These notes report only estimates from a machine-learned model of what the named methods would give, not calculations or measurements. Some random noise has been added.

If you need the segregation energy (best interface site versus semiconductor bulk, negative values favour pile-up) for one Te atom in place of a host Si atom in the interfacial region of Cr/Si(111) (remark: an idealized interface), ML-r2SCAN gives about -2.0 eV.
If you need the segregation energy (best interface site versus semiconductor bulk, negative values favour pile-up) for the B interstitial where Lu (hcp) meets SiGe(110) (remark: an idealized interface), ML-r2SCAN gives about -3.6 eV.
If you need the segregation energy per atom (most stable interface position minus a position inside the semiconductor) for the Be_Si substitutional defect at an interface site in the TaGe2/Si(110) stack (remark: an idealized interface), ML-r2SCAN gives -1.9 eV.
Turning to an interface between Ru and Si(110) containing Au at an interstitial site (remark: an idealized interface), the ML-r2SCAN minimum segregation energy (interface minus semiconductor interior, at the most favourable site) amounts to -2.26 eV.
Within ML-r2SCAN, the interfacial dopant segregation energy for the BaSi6 (relaxed from COD 8103027)/Si(001) interface with a single Co interstitial (remark: an idealized interface) comes to about -0.7 eV.
Next is an interstitial Hf atom at the Ge(001) face beneath a layer of SrSi (remark: an idealized interface), where ML-r2SCAN puts the minimum segregation energy (interface minus semiconductor interior, at the most favourable site) at about -2.0 eV.
